Machine-learning estimates, not calculations

With ML-estimated HSE06, we obtain for interstitial Hf with a single W atom replacing Hf as its nearest neighbour in monoclinic HfO2 a binding energy (attraction positive) for W_Hf(0) + Hf_i(+2) → W_Hf–Hf_i(+2) of 1.29 eV.
With surrogate HSE06, we obtain for substitutional Hf on the In site directly beside Be occupying one In site in zinc-blende InP a binding energy (positive if they attract) (Be_In(-1) + Hf_In(+1) → Be_In–Hf_In(0)) of 0.29 eV.
Calculations on the Li_Zn-Mg_Zn pair in zinc-blende ZnS with ML-estimated HSE06 yield a binding energy with pair and constituents neutral of 0.06 eV.
With ML-HSE06, we obtain for the Ta_B-Co_i complex in c-BN a charge-neutral pair binding energy of 1.99 eV.
Calculations on the Li_i defect immediately neighbouring one Cl atom in place of a host C atom in 4H-SiC in P63mc with surrogate HSE06 yield a binding energy (attraction positive) for Cl_C(-1) + Li_i(+1) → Cl_C–Li_i(0) of 1.47 eV.
Calculations on the W_La-Y_La pair in hexagonal La2O3 with ML-predicted HSE06 yield a binding energy (attraction positive) for W_La(0) + Y_La(0) → W_La–Y_La(0) of 0.13 eV.
With ML-estimated HSE06, we obtain for F on Se's site next to interstitial Ni in bulk 2H-WSe2 a defect-pair binding energy for F_Se(+1) + Ni_i(0) → F_Se–Ni_i(+1) of 0.26 eV.
With surrogate HSE06, we obtain for the nearest-neighbour pair of substitutional Li on the Ga site and the Na_i defect in wurtzite GaN a binding energy of the +1 complex of 0.62 eV.
With ML-predicted HSE06, we obtain for one F atom in an interstitial position directly beside a vacancy on the Cu sublattice in cuprite (Cu2O) a binding energy with pair and constituents neutral of 1.94 eV.
Calculations on As on O's site next to Sc on Zr's site in monoclinic ZrO2 with estimated HSE06 yield a binding energy (positive if they attract) (As_O(+7) + Sc_Zr(-1) → As_O–Sc_Zr(+6)) of 2.07 eV.
Calculations on a potassium atom at an interstitial site beside interstitial potassium in quartz-type GeO2 with surrogate HSE06 yield a binding energy of the pair in charge state +2 of -0.47 eV.
With estimated HSE, we obtain for I on O's site next to interstitial vanadium (V, which isn't a vacancy) in alpha-quartz SiO2 in P3221 an E_bind (I_O[0] + vanadium_i[0] -> (I_O–vanadium_i)[0], positive if bound) of 1.63 eV.
With surrogate HSE06, we obtain for Mo on La's site next to a vacancy of La in rhombohedral LaAlO3 a binding energy (positive if they attract) (between neutral defects) of 7.48 eV.
With ML-predicted HSE06, we obtain for the 1NN complex of a single Hf atom replacing Sn with an interstitial Co atom in rutile SnO2 an energy lowering upon pairing, Hf_Sn(0) + Co_i(+1) → Hf_Sn–Co_i(+1) of 0.18 eV.
Calculations on an interstitial Ni atom directly beside Ag substituting for Ga in zinc-blende GaAs with estimated HSE06 yield a binding energy for all-neutral constituents of 1.08 eV.
Calculations on I substituting for As and the V_In defect side by side in CuAu-I ordered InGaAs2 (an ordered alloy) with ML-predicted HSE06 yield an association energy for I_As(+2) + v_In(-2) → I_As–v_In(0) of 1.8 eV.
With surrogate HSE06, we obtain for a K atom occupying a B site next to a Si atom occupying a B site in zinc-blende BAs an association energy for K_B(-2) + Si_B(+1) → K_B–Si_B(-1) of 0.74 eV.
Calculations on the first-neighbour pair formed by a single Te atom replacing O and an extra Li atom between lattice sites in wurtzite ZnO in P63mc with ML-HSE06 yield a binding energy in the neutral charge state of 0.27 eV.
Calculations on interstitial N beside Li replacing an In atom in bixbyite In2O3 with ML-estimated HSE06 yield a binding energy of the complex formed via Li_In(-2) + N_i(+2) → Li_In–N_i(0) of 2.96 eV.
Calculations on the Br_Te substitutional defect and the Te vacancy side by side in zinc-blende CdTe in F-43m with surrogate HSE06 yield a binding energy evaluated at mid-gap of -0.38 eV.
With surrogate HSE06, we obtain for a complex of an extra Co atom between lattice sites and the O-on-Te substitution at nearest-neighbour separation in ZnTe in F-43m a binding energy when E_F lies at mid-gap of 0.28 eV.
Calculations on the first-neighbour pair formed by substitutional Se on the O site and a single Mg atom replacing Sr in tetragonal SrTiO3 with estimated HSE06 yield a binding energy of the neutral pair of 0.38 eV.
With estimated HSE06, we obtain for the In_Y-F_i pair in cubic Y2O3 in Ia-3 a fixed-charge binding energy for In_Y(-2) + F_i(-1) → In_Y–F_i(-3) of -0.28 eV.
Calculations on Zr occupying one Zn site adjacent to Re at a site normally held by Zn in InGaZnO4 in P2/m (an ordered alloy) with surrogate HSE06 yield a fixed-charge binding energy (q = +1) of -0.16 eV.
Calculations on Si on the Mo sublattice with interstitial Ni as its nearest neighbour in molybdenite (MoS2) in P63/mmc with estimated HSE06 yield a binding energy of the neutral pair of 1.49 eV.
With ML-HSE06, we obtain for a complex of a Nb_Ga substitution and a Sb_Ga substitution in β-Ga2O3 in C2/m a stabilization energy of the pair in Nb_Ga(0) + Sb_Ga(0) → Nb_Ga–Sb_Ga(0) of 0.22 eV.
With estimated HSE06, we obtain for a vacancy of O next to interstitial Li in θ-Al2O3 in C2/m a binding energy of the complex formed via v_O(+2) + Li_i(+1) → v_O–Li_i(+3) of -0.76 eV.
Calculations on Mo on Ge's site next to interstitial Cl in Ge-I with ML-HSE06 yield a defect-pair binding energy for Mo_Ge(0) + Cl_i(+1) → Mo_Ge–Cl_i(+1) of 0.97 eV.
With ML-estimated HSE06, we obtain for a complex of a Cl atom occupying an O site and Nb substituting for Mg in rock-salt MgO a binding energy of the +2 complex of -0.3 eV.
With surrogate HSE06, we obtain for substitutional Se on the S sublattice next to a Te atom occupying a S site in 2H-WS2 in P63/mmc a binding energy (positive if they attract) (Se_S(0) + Te_S(0) → Se_S–Te_S(0)) of -0.11 eV.
With ML-predicted HSE06, we obtain for substitutional Na on the Al site and the Y_Al substitutional defect side by side in wurtzite AlN a fixed-charge binding energy for Na_Al(+1) + Y_Al(0) → Na_Al–Y_Al(+1) of 0.22 eV.
Calculations on the B_Si-Li_Si pair in β-Si3N4 in P63/m with ML-estimated HSE06 yield a binding energy (attraction positive) for B_Si(-1) + Li_Si(-2) → B_Si–Li_Si(-3) of -0.52 eV.